the NiSi$_{2}$ (111)/1L MoSe$_{2}$ contact was studied in ML-r2SCAN+rVV10 with HSE06 band edges (remark: this method failed a lab check), where its electron barrier height equals 0.7 eV. Within ML-r2SCAN+rVV10 with HSE06 band edges, the Au (100)/1L WSi$_{2}$N$_{4}$ contact (remark: this method failed a lab check) is found to have an electron barrier height of 1.5 eV.